Calculated results with some random noise added

approximate hybrid DFT (HSE06) gives S on C's site next to Ti on Si's site in 4H-SiC (P63mc) a binding energy (positive if they attract) (between neutral defects) of 1.75 eV.